1. monolayer TiS<sub>3</sub> contacted by Al(110): ML-r2SCAN+rVV10 with HSE06 band edges (remark: this method failed a lab check) electron barrier 0.12 eV
2. monolayer SnS2 on ZrTe2: ML-r2SCAN+rVV10 with HSE06 band edges (remark: this method failed a lab check) electron barrier 0.28 eV